Machine-learning estimates, not calculations

CuAu-type NbIr(100)/cubic PbS(100) | estimated r2SCAN+rVV10 (remark: this method failed a lab check: work of separation) | work of separation 2.38 J/m²
P6/mmm YSi2(11-20) on Fm-3m Rb2SnCl6(111) | estimated r2SCAN+rVV10 (remark: this method failed a lab check: work of separation) | work of separation 0.56 J/m²
P4/mmm TiAlN2(110) [rock salt (100)] on Pnma CoB(110) | estimated r2SCAN+rVV10 | work of separation 2.73 J/m²
orthorhombic Ba₂In₂O₅(100)/tetragonal Ba₂SnO₄(001) | estimated r2SCAN+rVV10 | work of separation 1.16 J/m²
Fm-3m Pd(110) on Pm-3m Ba3SnO(100) | estimated r2SCAN+rVV10 | work of separation 3.12 J/m²
cubic ZrMo₂(110)/tetragonal FePt(100) | estimated r2SCAN+rVV10 | work of separation 5.39 J/m²
P63/mmc Re(10-11) on Fm-3m NaCl(110) | estimated r2SCAN+rVV10 (remark: this method failed a lab check: work of separation) | work of separation 0.61 J/m²
rhombohedral NaYS₂(10-14)/tetragonal LaCuOS(102) | estimated r2SCAN+rVV10 | work of separation 1.06 J/m²